Estimates, from a fitted model

Columns: ML-estimated Vickers hardness [HV]; ML-estimated bulk modulus [gigapascals]; ML-estimated Debye temperature [K]; ML-estimated melting temperature [kelvins]
Ti₂Si is 1465, 140, 590, 2399
SmEuAgS₃ is 192, 57, 240, 1523
Zr₄AlN₃ is 287, 200, 540, 2557
Fm3̄m Ti₀.₁₃Nb₀.₈₇N is 2295, 300, 540, 2619
Re₀.₇₈Os₀.₂₂ is 710, 380, 420, 3172
Na2CuSn is 158, 27, 240, 822
Y₃Ge₃.₈Si₀.₂ is 500, 80, 340, 1546
Pbam YbDyB₄ is 1415, 160, 520, 2449
Pd0.96Pt0.01Fe0.01Bi1.02Ag0.03Se0.94S0.02 is 279, 80, 180, 974
YB₄Ru is 2166, 220, 710, 2399
I4/mcm Ni₃As is 505, 180, 330, 1214
Y2MgGe2 is 557, 76, 380, 1923
Na₂Sr₆Mo₂Ru₂O₁₇ is 689, 110, 400, 1664
HfMoZr is 372, 130, 220, 1933
MgSnGeTe5 is 154, 26, 170, 854
Nb₁.₃₄Co₁.₆₆ is 1352, 220, 390, 1607
GeB₂Ir₅ is 1088, 300, 280, 1677
Sc₂IrPd₅Si is 594, 180, 270, 1726
Ta2AlGa is 911, 180, 340, 1872
Ta₀.₁₄Hf₀.₈₆C is 2781, 250, 560, 3974
Mn₇GeO₁₂ is 1026, 170, 530, 1634
Na₀.₉₂Er₀.₀₈Si is 240, 28, 330, 903
CrCoC₂ is 1493, 250, 690, 1726
ScCoPO₅ is 754, 110, 560, 1639